# Values estimated by a neural network for possibly hypothetical materials

ML-r2SCAN+rVV10 gives HgSnBi2 (R-3m) a ħω_p of 8.6 eV. ML-r2SCAN gives monoclinic Sr<sub>3</sub>ZrO<sub>5</sub> (C2) a r2SCAN-BTE orientationally averaged lattice thermal conductivity at 300 K in the isotopically pure limit of 2.9 W m-1 K-1. ML-r2SCAN+rVV10 predicts that the Sc(10-10)/1L-GaS junction has an unrelaxed work of adhesion of 6.7 J m⁻². ML-r2SCAN+rVV10 gives bilayer La2Te3 (remark: this method failed a lab check) a separation energy per unit area of 0.28 J m⁻². ML-r2SCAN gives tetragonal Cu<sub>2</sub>CdGeTe<sub>4</sub> (I-4) a r2SCAN-BTE orientationally averaged lattice thermal conductivity at 300 K in the isotopically pure limit of 5 W m-1 K-1. ML-HSE06 predicts that Li2PuBr6 (P-31m) has a predicted VBM–CBM gap of 2.1 eV. ML-r2SCAN gives hexagonal Nd<sub>3</sub>LuRu<sub>2</sub>O<sub>10</sub> (P-62c) an average linear thermal expansivity at T = 300 K of 8 ppm/°C. ML-r2SCAN with HSE06 band edges gives IrSi/ZnO(10-10) (remark: this method failed a lab check) a φ<sub>Bn</sub> of -0.1 eV.